Approximate values: calculated results with some random noise added.

In the approximate r²SCAN (VASP, relaxed) description of P_Si at the a-Ti0.50Si0.50/Si contact (plane 5, site 1, 4 Si neighbours, sample 10), the change in n-type Schottky barrier height is -0.6 eV.
Going by approximate HSE06 with spin–orbit coupling, the change in n-type Schottky barrier height for C in a void of the film (site 1, with 3 Ti as neighbours) at a contact of amorphous Ti0.62Si0.38 on Si, sample 2 should be about 0.0 eV.
With approximate r²SCAN (Ansatz, unrelaxed), the change in n-type Schottky barrier height for substitutional Ga on Si site 1 (2 Ge and 2 Si neighbors) in layer 3 of the a-Ti0.50(Si,Ge)0.50/Si0.5Ge0.5 interface (sample 2) is 0.58 eV.
In the case of B_Si at the a-Ti0.50Si0.50/Si contact (plane 3, site 1, 4 Si neighbours, sample 10), the change in n-type Schottky barrier height from approximate HSE06 with spin–orbit coupling is 0.59 eV.
Applied to P for Si in the film (site 11, with 4 Ti and 4 Si as neighbours) at a contact of amorphous Ti0.50Si0.50 on Si, sample 11, approximate r²SCAN (VASP, relaxed) gives the change in n-type Schottky barrier height as 0.0 eV.
